Estimates, from a fitted model

The ML-estimated energy of formation characteristic of Cl6 Ge1 Rb2 is -1.7 eV/atom.